ML estimates for real and hypothetical materials (not first-principles results)

When a (110)-oriented C8H10Na2N2Co surface (I-4, No. 82) (from the bulk band edges) is calculated with ML-r2SCAN+rVV10, the IP is 4.81 eV.
We ran ML-r2SCAN on Pt3Ag2Ti7LaSr5 (P-3m1, No. 164) and found that its shear modulus of elasticity is 20.3 GPa.
When Zr2Pd in contact with AlN(0001) is calculated with ML-r2SCAN, the interface energy is 1.57 J/m^2.
When ScNi3Ga2 (P63/mmc) is calculated with ML-PBEsol, the E_form is -0.57 eV per atom.
We ran ML-r2SCAN with HSE06's shift on amorphous yttrium silicon boron oxynitride (Y0.49Si0.29B0.22O0.658N0.658) (remark: a learned potential made the glass; this method failed a lab check) and found that its predicted Tauc-plot optical bandgap is 4.08 eV.
When Ca on Al's site in AlTaO4 (Pbcn) (in the growth that favours it most) is calculated with ML-r2SCAN with HSE06 band edges (remark: further charges may be stable), the formation energy for EF in the middle of the band gap is 2.44 eV.
When ZnCdS (50% Zn)/GaAs, (001) orientation, at the in-plane lattice constant of InP is calculated with ML-HSE06+SOC (remark: this method failed a lab check), the valence-band edge of Zn0.5Cd0.5S above that of GaAs is -1.40 eV.
We ran ML-LDA on ordered Hf0.875Ti0.125Ge (Pbam, No. 55) and found that its B0 is 147 GPa.
When Rb2TeSe4 (C2/m, No. 12) is calculated with ML-HSE06, the predicted band-gap energy is 1.58 eV.
We ran ML-r2SCAN+rVV10 with HSE06 band edges on Pb(001) on SiO2(001) (α-cristobalite structure) and found that its electron Schottky barrier is 3.25 eV.
We ran ML-r2SCAN on Mo2Cr21C6 (Fm-3m) and found that its B0 is 158 GPa.
When a film of CuAu(101) on Mo2C(111) is calculated with ML-r2SCAN+rVV10 (remark: this method failed a lab check), the work of separation is 2.90 J/m^2.
We ran ML-r2SCAN+rVV10 on the Pd(100)/ML GeSe junction and found that its unrelaxed W_sep is 2.93 J/m^2.
We ran ML-r2SCAN+rVV10 on a-N0.36C0.29La0.19H0.16 (2.897 g/cc) (remark: a learned potential made the glass) and found that its Young's modulus (Y) is 206 GPa.
We ran an ML model of a dielectric-dependent hybrid+SOC on BaTiO3/NaTa0.25Sb0.75O3 on SrTiO3(001) (remark: this method failed a lab check) and found that its conduction-band edge of NaTa0.25Sb0.75O3 above that of BaTiO3 is 0.08 eV.
We ran ML-r2SCAN+rVV10 on InGeAs9S13 (Cmcm, No. 63) and found that its predicted band-gap energy is 1.17 eV.
When O on S's site in Cu2B2SeS3 (C2) is calculated with ML-HSE06 (remark: further charges may be stable), the donor level (0/+1) above Ev is 0.01 eV.
When P-6m2 WC(11-20) on Pmc21 AlInN2(010) [wurtzite (10-10)] is calculated with ML-r2SCAN+rVV10 with HSE06 band edges (remark: this method failed a lab check), the electron Schottky barrier is 0.32 eV.
When neodymium copper oxide (NdCuO3) (Pnma, No. 62) is calculated with ML-r2SCAN, the static dielectric constant is 18.0.
We ran ML-r2SCAN on Sc3Si5 in contact with N-terminated diamond(110) and found that its interface energy is 4.57 J/m^2.
When silver nickel manganese oxide (Ag2NiMnO4) (P2/m, No. 10) is calculated with ML-HSE06, the electronic contribution to the dielectric constant is 7.08.
We ran ML-r2SCAN on Rh2Sn5 intermetallic (C2/c, No. 15) and found that its B0 is 94 GPa.
When the (210) surface plane of iron phosphide (FeP) (Pnma, No. 62) is calculated with ML-r2SCAN, the electron work function is 4.96 eV.
When Te_I in lithium copper iodide (LiCuI2) (I-42d, No. 122) is calculated with an ML model of the study of a defect (r2SCAN, against HSE06's band edges) (remark: further charges may be stable), the defect formation energy for a midgap Fermi level, minimized over the allowed atomic chemical potentials is 0.56 eV.
We ran ML-PBEsol+U on FeCoP2O7 (P1, No. 1) and found that its static dielectric constant is 9.3.
When sodium on the scandium site in KNa2ScBr6 (I222) is calculated with ML-r2SCAN+rVV10 with HSE06 band edges (remark: further charges may be stable), the donor level (0/+1) above Ev is 0.91 eV.
When H_i in Au2Se4O11 (C2/c, No. 15) is calculated with ML-DD-RSH-CAM (remark: further charges may be stable), the donor level (0/+1) above Ev is 2.75 eV.
When LaCuO2(01-12) covered by FeP2(010) is calculated with ML-r2SCAN+rVV10 (remark: this method failed a lab check), the work of separation is 0.96 J/m^2.
We ran ML-r2SCAN+rVV10 on La8Co2SnTe4 (P4mm) and found that its direction-averaged coefficient of linear thermal expansion (CLTE) at 300 K is 10.5 ×10⁻⁶ K⁻¹.
When a-Ti0.64Si0.2La0.12Hf0.04O1.94 is calculated with ML-r2SCAN+rVV10 (remark: a learned potential made the glass), the dens. is 4.19 g cm⁻³.
We ran ML-r2SCAN+rVV10 on Ag2TeSeS2 (Cmc2_1, No. 36) and found that its hole mass is 1.63 m0.
We ran ML-DD-RSH-CAM on H_i in yttrium tungsten oxide (Y6WO12) (R-3, No. 148) (remark: further charges may be stable) and found that its acceptor level (−1/0) above Ev is 5.04 eV.